MgLaPt3 (P-1, triclinic) by ML-r²SCAN → plasmonic FOM (−Re ε/Im ε) at 633 nm 0.03
SrLaMg2Zn4 (C2/m, monoclinic) by ML-r²SCAN → plasmonic FOM (−Re ε/Im ε) at 633 nm 0.48
Ca3HfZn3 (C2/m) by ML-r²SCAN → plasmonic FOM (−Re ε/Im ε) at 633 nm 0.55
In2TePd4Ga2 (C2/m, monoclinic) by ML-r²SCAN → plasmonic FOM (−Re ε/Im ε) at 633 nm 0.38